Estimated by a model fitted to DFT

estimated r2SCAN+rVV10 gives thortveitite-type indium disilicate (010)/NaCl-type potassium hydride (110) an ideal work of separation of 1.53 J/m2.

estimated r2SCAN+rVV10 predicts that tetragonal AgIn5Se8(001)/tetragonal bismuth oxyfluoride (001) has an ideal work of separation of 0.28 J/m2.

estimated r2SCAN+rVV10 predicts that Fm-3m NbN(100) on Fd-3m LaMg2(111) has an ideal work of separation of 2.01 J/m2.

estimated r2SCAN+rVV10 predicts that the platinum(111)/yttrium orthoaluminate (001) (orthorhombic perovskite type) interface (remark: this method failed a lab check: a work of adhesion's change between two substrates) has an ideal work of separation of 1.47 J/m2.

estimated r2SCAN+rVV10 gives cubic tetrairon nitride (110)/cubic boron arsenide (110) (remark: this method failed a lab check: work of separation) an ideal work of separation of 2.52 J/m2.

estimated r2SCAN+rVV10 gives the osmium(0001)/beryllium aluminate (101) (olivine type) interface (remark: this method failed a lab check: a work of adhesion's change between two substrates) an ideal work of separation of 1.39 J/m2.

estimated r2SCAN+rVV10 predicts that C49 zirconium disilicide (021)/orthorhombic distrontium germanide (100) (remark: this method failed a lab check: work of separation) has an ideal work of separation of 1.1 J/m2.

estimated r2SCAN+rVV10 gives cubic dititanium carbide (111)/orthorhombic Ag3Sn(100) an ideal work of separation of 3.52 J/m2.

estimated r2SCAN+rVV10 predicts that hexagonal beryllium(0001)/tetragonal cesium azide (100) (remark: this method failed a lab check: work of separation) has an ideal work of separation of 0.62 J/m2.

estimated r2SCAN+rVV10 gives P-3m1 CaCd2As2(10-11) on P-3m1 CaMg2As2(10-11) an ideal work of separation of 1.31 J/m2.

estimated r2SCAN+rVV10 predicts that cubic LaZn(110)/cubic scandium monoselenide (100) has an ideal work of separation of 1.16 J/m2.

estimated r2SCAN+rVV10 gives I4/m Zr5Te4(110) on Pm-3m SmRh(100) an ideal work of separation of 2.23 J/m2.

estimated r2SCAN+rVV10 predicts that tetragonal tin(100)/tetragonal dimolybdenum boride (211) has an ideal work of separation of 2.57 J/m2.

estimated r2SCAN+rVV10 predicts that Pm-3m Ti3AlN(110) on P213 ZrOS(110) (remark: this method failed a lab check: work of separation) has an ideal work of separation of 2.87 J/m2.

estimated r2SCAN+rVV10 gives Fm-3m Co2MnSi(110) on Cmcm VB(010) an ideal work of separation of 4.65 J/m2.

estimated r2SCAN+rVV10 gives Pnma IrGe(101) on P4/nmm LaOF(101) (remark: this method failed a lab check: work of separation) an ideal work of separation of 1.02 J/m2.